Please note that all values here are machine-learned estimates of the indicated method's results, not actual calculations or measurements. Some random noise has been added.

We report the surrogate r2SCAN segregation energy for a single Au interstitial placed at the V3Ge-on-Si(001) interface (remark: an idealized interface) as about -3.2 eV.
Next is a substitutional Al atom at the SiGe3(001) face beneath a layer of amorphous Ta0.8Zr0.2O2.4 (remark: an idealized interface; a learned potential made the glass), where surrogate r2SCAN puts the dopant segregation energy (positive if the dopant prefers the semiconductor interior to every interface site) at -0.8 eV.
When the C_Si substitutional defect at the boundary between Si(110) and a film of Na (remark: an idealized interface) is treated with surrogate r2SCAN, the segregation energy (negative when the best interface site is more stable than a site inside the semiconductor) is -0.8 eV.
For the Sb-on-Si substitution where ErBi meets Si(110) (remark: an idealized interface), the segregation energy (best interface site versus semiconductor bulk, negative values favour pile-up) at the surrogate r2SCAN level of theory is -1.4 eV.
Estimated interface segregation energy for interstitial Ru in the interfacial region of IrGa/Si(111) (remark: an idealized interface) (surrogate r2SCAN): -2.1 eV.
The value we adopt for the surrogate r2SCAN interface segregation energy (referenced to the dopant inside the semiconductor, negative if the best interface site attracts it) of substitutional Ga at the plane of contact between YCu5 and Si(001) (remark: an idealized interface) is -1.0 eV.
The segregation energy (negative when the best interface site is more stable than a site inside the semiconductor) that surrogate r2SCAN assigns to the Yb3Ge5/Si(111) heterointerface hosting Te at a site normally held by Si (remark: an idealized interface) is about -1.2 eV.
Our surrogate r2SCAN estimate of the segregation energy (energy change on moving the dopant from inside the semiconductor to its most stable interface site) for the Cu (fcc)/SiGe(110) interface with C at an interstitial site (remark: an idealized interface) is about -1.40 eV.
Q: What is the surrogate r2SCAN best-site segregation energy (interface minus semiconductor interior) for the La3Se4 (relaxed from COD 1537932)/Ge(001) interface with an extra Cu atom between lattice sites (remark: an idealized interface)? A: -1.2 eV.
The surrogate r2SCAN dopant segregation energy for one P atom in place of a host Si atom at the interface between PtSn2 and Si(001) (remark: an idealized interface) is -0.87 eV.
For an extra Hf atom between lattice sites at the interface of amorphous La2O3 on Si(001) (remark: an idealized interface; a learned potential made the glass), we find the surrogate r2SCAN minimum segregation energy (interface minus semiconductor interior, at the most favourable site) to be -1.8 eV.
For a system consisting of one Al atom in an interstitial position at the interface that Ge(110) forms with ZrVSi (remark: an idealized interface), the surrogate r2SCAN bulk-to-interface transfer energy (dopant energy at the best interface site minus that in the semiconductor) is about -3.2 eV.
If surrogate r2SCAN is used for Re on SiGe(110) with the As_Si substitutional defect at the interface (remark: an idealized interface), the resulting segregation energy (energy change on moving the dopant from inside the semiconductor to its most stable interface site) is -0.76 eV.
According to surrogate r2SCAN, the energy of segregation (dopant at the optimal interface site minus dopant in the semiconductor) for a single As atom replacing Si at the interface of Si(111) with an overlayer of ScSi (CrB type) (remark: an idealized interface) equals -1.01 eV.
